Throughout this document, values are a machine-learned model's estimates of what the named functional would produce, not calculations or measurements. Some random noise has been added.

Entry for an interface holding oxygen at an areal density of 2.6 nm^-2 between Pb (001) and TaSi₂ (112̄1) (C40 type) (remark: this method has passed no lab check, and failed one on pairs that react): ML-estimated r²SCAN+rVV10 work of separation = about 1.1 J m⁻².
As for the NiAl (110)/Sc-terminated ScB₂ (112̄1) (aluminium diboride type) boundary decorated with a sheet density of 1.3e15 sulfur atoms per cm² (remark: not checked against measurements), the relaxed work of separation (impurity left on the energetically preferred surface) with ML-estimated r²SCAN comes out at 2.3 J m⁻².
Within ML-estimated r²SCAN+rVV10, the work of separation (relaxed, with the impurity staying on whichever surface gives the lower energy) for a layer of Tl (0001) on a substrate of Al-terminated AlB₂ (0001) (aluminium diboride type) with 1.4 atoms of oxygen per square nanometre sandwiched between them (remark: this method has passed no lab check, and failed one on pairs that react) comes to 1.0 J m⁻².
For the Nb (110)-on-Ti-terminated Ti₂AlN (0001) (211 MAX type) interface carrying 1 ML of boron (remark: not checked against measurements), the ML-estimated r²SCAN work of separation (relaxed separated slabs minus the joined interface, per unit area, with the impurity on its preferred side) is 5.4 J m⁻².
Question: For Ta (110) deposited over chlorine at a coverage of 0.33 ML on MgO (001) (rock salt type) (remark: this method failed a lab check: a work of adhesion's change between two substrates), what is the work of separation (relaxed, with the impurity staying on whichever surface gives the lower energy) in ML-estimated r²SCAN+rVV10? Answer: 0.4 J m⁻².
Checked the ML-estimated r²SCAN relaxed adhesion energy (work per area to split the interface, minimized over which surface keeps the impurity) for Ru (0001) on Pd-terminated PdCoO₂ (0001) (delafossite type) with 1 ML of chromium between them (remark: not checked against measurements) and got about 5.2 J m⁻².
ML-estimated r²SCAN+rVV10 | the interface between Ta (110) and ZrO2-terminated BaZrO₃ (001) (cubic perovskite type) containing hydrogen at 3/4 monolayer coverage (remark: this method failed a lab check: a work of adhesion's change between two substrates) | work of separation (relaxed, with the impurity staying on whichever surface gives the lower energy) | about 1.17 J m⁻²
Q: What is the ML-estimated r²SCAN+rVV10 impurity-modified work of separation for the Cr (110)-on-TaN (001) (rock salt structure) interface carrying 1.0e15 fluorine atoms per square centimetre (remark: this method has passed no lab check, and failed one on pairs that react)? A: about 1.1 J m⁻².
If you need the impurity-modified work of separation for the interface between Al (001) and Al-terminated AlB₂ (0001) (aluminium diboride type) containing 1/3 ML of fluorine (remark: this method has passed no lab check, and failed one on pairs that react), ML-estimated r²SCAN+rVV10 gives 1.10 J m⁻².
The ML-estimated r²SCAN value of the work of separation (relaxed separated slabs minus the joined interface, per unit area, with the impurity on its preferred side) for TiN (001)/Si-terminated V₃Si (111) (A15 type) with an amount of oxygen equivalent to 0.31 ML between film and substrate (remark: not checked against measurements) is about 0.9 J m⁻².
